## rhombohedral GeSbS$_{3}$ (R3m, no. 160)
ML-optB86b-vdW results
ΔH$_{f}$: -0.2 eV atom⁻¹

## Na on top of 4H-SiC(0001)
ML-r²SCAN results
interfacial energy: 2.0 J/m2